Predictions of a model fitted to DFT for real and hypothetical materials (not simulated directly)

Within ML-r2SCAN, LaScMgSb [F-43m] is found to have a bare plasma frequency ωpl of 2.9 eV. Within ML-r2SCAN, Fe5Pt [P-3m1] is found to have a bare plasma frequency ωpl of 5.8 eV. Within ML-r2SCAN, CaPd6Al [P4/mmm] is found to have a bare plasma frequency ωpl of 4.2 eV. Within ML-r2SCAN, YSc12Zr5 [P63mc] is found to have a bare plasma frequency ωpl of 1.6 eV. Within ML-r2SCAN, SrCa3Zn [Cm] is found to have a bare plasma frequency ωpl of 2.3 eV. Within ML-r2SCAN, Ca2YSi4 [Immm] is found to have a bare plasma frequency ωpl of 3.6 eV. Within ML-r2SCAN, Y2Zn7Si [P-4m2] is found to have a bare plasma frequency ωpl of 5.3 eV. Within ML-r2SCAN, CoAlAs [F-43m] is found to have a bare plasma frequency ωpl of 5.4 eV. Within ML-r2SCAN, CaGa4Ir3PdRh3 [R-3m] is found to have a bare plasma frequency ωpl of 4.0 eV. Within ML-r2SCAN, V6IrGa [Pm-3] is found to have a bare plasma frequency ωpl of 3.0 eV. BaAgSn2Se4 [Pm] was studied in ML-r2SCAN+rVV10, where its bare plasma frequency ωpl equals 2.2 eV. Within ML-r2SCAN, Ca2RhAu5 [Pbam] is found to have a bare plasma frequency ωpl of 3.7 eV. LuScTa8Si7 [I4/mmm] was studied in ML-r2SCAN, where its bare plasma frequency ωpl equals 2.8 eV. SrTi2Ge2 [I4/mmm] was studied in ML-r2SCAN, where its bare plasma frequency ωpl equals 2.1 eV. Rb2Y2Bi2S [I4/mmm] was studied in ML-r2SCAN+rVV10, where its bare plasma frequency ωpl equals 1.3 eV. Within ML-r2SCAN, from the Fermi surface, Al20Fe15Co3Ag [P312] is found to have a ⟨ωp⟩ of 2.3 eV. Ba5Bi6O18 [C2/m] was studied in ML-r2SCAN, where its bare plasma frequency ωpl equals 2.6 eV. Within ML-r2SCAN, SrYCuNi3S6 [P-43m] is found to have a bare plasma frequency ωpl of 1.4 eV. Au2Zn4Sn [P42/mnm] was studied in ML-r2SCAN, where its bare plasma frequency ωpl equals 5.9 eV. Within ML-r2SCAN, Ti12VFe5Ir2Pd2 [P4/mmm] is found to have a bare plasma frequency ωpl of 3.2 eV. MgYAu2 [P4/mmm] was studied in ML-r2SCAN, where its bare plasma frequency ωpl equals 6.5 eV. Y2Co4CuGa3 [P-4m2] was studied in ML-r2SCAN, where its bare plasma frequency ωpl equals 2.4 eV. Within ML-r2SCAN, HfZrV2Sn2 [I4mm] is found to have a bare plasma frequency ωpl of 2.5 eV. Ra4Ta3Nb21PPd4N7 [Fm-3m] was studied in ML-r2SCAN, where its bare plasma frequency ωpl equals 2.2 eV. Sc4PdGa3 [Pmm2] was studied in ML-r2SCAN, where its bare plasma frequency ωpl equals 3.1 eV. Within ML-r2SCAN, Sc4RhZn2Al [R-3m] is found to have a bare plasma frequency ωpl of 3.5 eV. TiNbIrAu [F-43m] was studied in ML-r2SCAN, where its bare plasma frequency ωpl equals 4.7 eV. Within ML-r2SCAN, Y2TiNbSi2 [P-4m2] is found to have a bare plasma frequency ωpl of 2.7 eV. Ag8RhAs2 [C2/m] was studied in ML-r2SCAN, where its bare plasma frequency ωpl equals 3.9 eV. Within ML-r2SCAN, Lu4SiAsSe2 [P-1] is found to have a bare plasma frequency ωpl of 4.1 eV. Within ML-r2SCAN, Ta5Fe3Ru6C5 [Pmma] is found to have a bare plasma frequency ωpl of 2.4 eV. SrC6F [P63/mmc] was studied in ML-r2SCAN, where its bare plasma frequency ωpl equals 5.0 eV.